Sn<sub>3</sub>O<sub>4</sub> (space group I4<sub>1</sub>/amd), (001) slab by an ML model of the study of adsorption in HSE06 (starting from r2SCAN's structures) → adsorption energy of H2O by HSE06 -0.54 eV
amorphous Zn58Ga22Sn20 oxide by ML-r2SCAN+rVV10 (remark: a learned potential made the glass) → Young's modulus 106 GPa
Ba0.5Sr0.5Hf0.75Ti0.25O3/KTa0.5Nb0.5O3 on SrSnO3(001) by an ML model of a dielectric-dependent hybrid+SOC (remark: this method failed a lab check) → electron barrier from the first layer into the second -1.18 eV
Sr<sub>2</sub>(CN<sub>2</sub>)Cl<sub>2</sub> (space group P-3m1) by ML-r²SCAN (remark: without LO-TO splitting) → highest zone-center phonon 2162 cm-1
ZnSn2SiO5 (space group P21/c) by ML-r2SCAN+rVV10 → formation energy -1.99 eV/atom
CuAgSb<sub>2</sub>Te<sub>4</sub> (space group Pnma) by ML-r2SCAN+rVV10 → formation energy -0.06 eV/atom
junction between Ba<sub>x</sub>Sr<sub>1−x</sub>TiO<sub>3</sub> (x = 0.5) and PbHf<sub>x</sub>Ti<sub>1−x</sub>O<sub>3</sub> (x = 0.75), strained to SrTiO<sub>3</sub> (001) by an ML model of a dielectric-dependent hybrid+SOC (remark: this method failed a lab check) → hole barrier from the first layer into the second -0.71 eV
YTlAsSeO<sub>8</sub> (space group P-3m1) by ML-HSE → electronic permittivity 3.39
Sm<sub>2</sub>GaTe (space group Cmcm), (130) slab by ML-RPBE → adsorption energy of O by RPBE -1.75 eV
Fe<sub>3</sub>Pd<sub>4</sub>Rh (space group P4/mmm), (103) slab by ML-r²SCAN → work function 4.64 eV
Co<sub>3</sub>V/a-HfO<sub>2</sub> gate stack by ML-r²SCAN (remark: a learned potential made the glass) → unrelaxed work of separation 2.58 J/m²
Ge (110) with a NbSn<sub>2</sub> overlayer by ML-r2SCAN with HSE06 band edges (remark: this method failed a lab check) → electron barrier 0.61 eV
BiSnF<sub>5</sub> (space group P2<sub>1</sub>/c), (100) slab, from the bulk band edges by ML-r²SCAN → ionization potential 6.43 eV
CdInPS (space group R3m) by ML-r2SCAN and r2SCAN+rVV10 → electronic permittivity 7.46
CsN<sub>3</sub> (100)/CdTe (110) junction by ML-r2SCAN+rVV10 (remark: this method failed a lab check) → work of separation 0.33 J/m²
Fm-3m Pd(111) on Fd-3m CoCr2O4(110) by ML-r2SCAN+rVV10 with HSE06 band edges (remark: this method failed a lab check) → electron barrier 2.17 eV